Throughout this document, values are a machine-learned model's estimates of what the named functional would produce, not calculations or measurements. Some random noise has been added.

Checked the ML-HSE06 pair binding energy (neutral charge states, negative if unbound) for one Be atom in place of a host Y atom and a vacant O site side by side in bixbyite Y2O3 and got 4.7 eV.
With exchange and correlation described by ML-HSE06, the pair dissociation energy (energy needed to split the neutral pair into isolated neutral defects) for the nearest-neighbour configuration of the Ru_i defect and one Mo atom in an interstitial position in Si2N2O (Cmc21) is 2.8 eV.
Method: ML-HSE06; property: pair binding strength (energy by which the neutral pair lies below its separate neutral constituents); structure: one vanadium atom in an interstitial position directly beside the Sb-on-In substitution in InP; value: 1.0 eV.
With ML-HSE06, the binding energy (neutral pair relative to its separate neutral parts, positive if bound) for rutile GeO2 with an extra S atom between lattice sites sitting right next to Ga at a site normally held by Ge is about 1.8 eV.
The ML-HSE06 data give the pairing energy (isolated neutral defects minus neutral pair, positive if bound) for the Ti-on-Sn substitution immediately neighbouring Ca occupying one Sn site in SnO2 (P42/mnm) as about 0.90 eV.
Evaluating the pair binding energy (neutral charge states, negative if unbound) for one Bi atom in place of a host Ca atom immediately neighbouring the F monovacancy in fluorite CaF2 with ML-HSE06 gives 0.04 eV.
Note on a single Zn interstitial in the first coordination shell of the Re-on-Al substitution in Al2O3 (R-3c): pair dissociation energy (energy needed to split the neutral pair into isolated neutral defects) with ML-HSE06 is about 1.5 eV.
Turning to a complex of Re substituting for Al and the Pt_i defect at nearest-neighbour separation in LaAlO3, the ML-HSE06 binding energy (neutral pair relative to its separate neutral parts, positive if bound) amounts to about 1.2 eV.
When the 1NN complex of Re substituting for Zn with substitutional Cl on the O site in ZnO is treated with ML-HSE06, the pair binding strength (energy by which the neutral pair lies below its separate neutral constituents) is about 0.8 eV.
Going by ML-HSE06, the pair dissociation energy (energy needed to split the neutral pair into isolated neutral defects) for Ba on the Ce sublattice with the H interstitial as its nearest neighbour in CeO2 should be 3.7 eV.
The ML-HSE06 data give the pair dissociation energy (energy needed to split the neutral pair into isolated neutral defects) for one Pd atom in place of a host W atom directly beside the W_i defect in bulk 2H-WS2 as 2.1 eV.
Entry for the Ga monovacancy immediately neighbouring substitutional Sb on the P site in zinc-blende GaP: ML-HSE06 pair dissociation energy (energy needed to split the neutral pair into isolated neutral defects) = 1.1 eV.
Q: What is the ML-HSE06 neutral-pair binding energy for the first-neighbour pair formed by interstitial Cu and one Si atom in place of a host O atom in Hf0.5Zr0.5O2 in hafnia's polar orthorhombic form, with Hf and Zr in alternate (001) planes? A: 2.2 eV.
If ML-HSE06 is used for In2O3 with a single Ag interstitial sitting right next to a single H interstitial, the resulting neutral complex binding energy is -0.2 eV.
